Estimates, from a fitted model

# ML-estimated refractive index; ML-estimated fundamental gap [eV]; ML-estimated formation energy [eV/atom]; ML-estimated volume per atom [Å³]
K$_{2}$Cr$_{3}$Cd$_{2}$O$_{12}$ = 1.92 2.30 -1.79 15.63
LiH$_{2}$PbO$_{2}$F$_{3}$ = 1.66 3.71 -1.77 10.75
monoclinic RbLuBr$_{4}$ (P2$_{1}$/c) = 1.73 5.35 -2.12 35.2
ordered K$_{0.5}$Na$_{0.5}$CN = 1.44 5.93 -0.31 19.56
Mg$_{0.035}$Ti$_{0.014}$Zr$_{0.021}$Al$_{0.93}$N = 2.17 5.39 -1.62 10.66
CsTi$_{2}$BiO$_{6}$ = 2.30 3.20 -2.63 14.06
RbCaF3(Cs2O)2 = 1.64 4.32 -2.47 25.5
tetragonal ZrCO$_{4}$ (I4$_{1}$/amd) = 1.95 6.33 -2.70 10.20
NaAl$_{0.41}$Co$_{0.59}$O$_{2}$ = 2.00 2.51 -2.14 9.64
GdV4HO12 = 2.05 2.72 -2.52 13.11
HgSe$_{0.25}$S$_{0.75}$ = 2.78 0.74 -0.23 25.7
LiPr(TeO$_{4}$)$_{2}$ = 1.90 3.46 -1.94 13.00
KAlSi$_{0.9}$Ge$_{2.1}$O$_{8}$ = 1.60 5.83 -2.57 14.24
NaClO$_{3.88}$Ga$_{0.12}$ = 1.48 7.45 -0.74 13.55
NaMgCl3 = 1.60 7.39 -2.18 22.2
Y$_{2}$TlInSe$_{5}$ = 2.81 1.69 -1.42 27.5
Si3Te5O = 2.82 1.53 -0.46 31.4
Cs$_{3}$CoC$_{6}$O$_{6}$ = 1.65 3.08 -1.09 19.20
Sc0.13Al0.87N = 2.16 5.45 -1.68 10.83
K$_{2}$DyLiBr$_{6}$ = 1.73 5.35 -2.08 31.5
SrK$_{6}$O$_{4}$ = 1.70 3.18 -1.61 20.9
Ca(KO)$_{2}$ = 1.71 4.39 -2.08 18.58
trigonal Ba$_{1.764}$H$_{2.529}$I$_{0.6}$F$_{0.4}$ (P$\bar{3}$m1) = 2.01 3.07 -1.29 22.0
Ba$_{0.99}$Sr$_{0.01}$O = 1.96 4.27 -2.85 21.2